Compound	Space group	Functional	Predicted E$_{g}$ [eV]
Na2YAm3O12	R-3m	ML-DFT-HSE06	2.17
C$_{18}$H$_{15}$N$_{3}$O$_{4}$	P3m1	ML-DFT-HSE06	3.16
Zr$_{6}$Ti$_{2}$In$_{6}$BiS$_{17}$	P2$_{1}$	ML-DFT-HSE06	0.48
AuInSnTe$_{4}$	I-4	ML-HSE06+D3	0.92
La2CuZrO6	Pmc21	ML-DFT-HSE06	3.07
Na$_{3}$RuO$_{5}$	P2/c	ML-DFT-HSE06	1.42
YC$_{2}$ClF$_{10}$	Cmm2	ML-DFT-HSE06	6.79
YIrMo$_{3}$S$_{12}$	P312	ML-HSE06+D3	1.92